- cubic Er2Ti2O7 (erbium titanate) (space group #227), at 300 K: ML-DFT-r2SCAN lattice thermal diffusivity 0.61 mm²/s
- orthorhombic Ca2SnO4 (calcium orthostannate) (space group #65), at 300 K: ML-DFT-r2SCAN lattice thermal diffusivity 6.8 mm²/s
- SrMo2(P2O7)2 (space group P-1), at 300 K: ML-r2SCAN+U lattice thermal diffusivity 0.86 mm²/s
- monoclinic Mg4HgS5 (space group #12), at 300 K: ML-r2SCAN+rVV10 lattice thermal diffusivity 1.25 mm²/s
- orthorhombic AgMnO2 (space group #63), at 300 K: ML-r2SCAN+U lattice thermal diffusivity 5.5 mm²/s
- orthorhombic LiHF2 (lithium hydrogen difluoride) (space group #58), at 300 K: ML-DFT-r2SCAN lattice thermal diffusivity 1.58 mm²/s
- MgZrAlBO6 (space group P-1), at 300 K: ML-DFT-r2SCAN lattice thermal diffusivity 2.65 mm²/s
- triclinic BaAl2(P2O7)2 (space group #2), at 300 K: ML-DFT-r2SCAN lattice thermal diffusivity 2.34 mm²/s
- Al2OSe2 (space group C2/m), at 300 K: ML-DFT-r2SCAN lattice thermal diffusivity 4.5 mm²/s
- tetragonal PtSnO4 (space group #109), at 300 K: ML-DFT-r2SCAN lattice thermal diffusivity 8.0 mm²/s
- hexagonal Cd2SbGaO5 (space group #194), at 300 K: ML-DFT-r2SCAN lattice thermal diffusivity 1.88 mm²/s
- InBiSe (space group Cm), at 300 K: ML-r2SCAN+rVV10 lattice thermal diffusivity 1.72 mm²/s
- triclinic Ca6TiO8 (space group #2), at 300 K: ML-DFT-r2SCAN lattice thermal diffusivity 2.59 mm²/s
- tetragonal K2ZnH4 (potassium tetrahydridozincate) (space group #139), at 300 K: ML-DFT-r2SCAN lattice thermal diffusivity 2.14 mm²/s
- antifluorite sodium telluride, at 300 K: ML-DFT-r2SCAN lattice thermal diffusivity 2.94 mm²/s
- monoclinic Ba2Ge3S8 (space group #12), at 300 K: ML-r2SCAN+rVV10 lattice thermal diffusivity 0.86 mm²/s
- Mn2Sn6TeSe4S4 (space group P-1), at 300 K: ML-DFT-r2SCAN lattice thermal diffusivity 0.57 mm²/s
- trigonal BaSrHfZrO6 (space group #162), at 300 K: ML-DFT-r2SCAN lattice thermal diffusivity 0.95 mm²/s
- orthorhombic Ba2ZnBiSb (space group #36), at 300 K: ML-r2SCAN+rVV10 lattice thermal diffusivity 0.85 mm²/s
- monoclinic AlI3 (aluminum triiodide) (space group #12), at 300 K: ML-r2SCAN+rVV10 lattice thermal diffusivity 1.05 mm²/s
- La2OTeF2 (space group P63/m), at 300 K: ML-DFT-r2SCAN lattice thermal diffusivity 1.49 mm²/s
- hexagonal KCu(TeO3)F (space group #188), at 300 K: ML-DFT-r2SCAN lattice thermal diffusivity 0.61 mm²/s
- monoclinic Ca2DyBiO6 (space group #14), at 300 K: ML-DFT-r2SCAN lattice thermal diffusivity 1.02 mm²/s
- tetragonal PrBi2O4I (space group #123), at 300 K: ML-DFT-r2SCAN lattice thermal diffusivity 2.74 mm²/s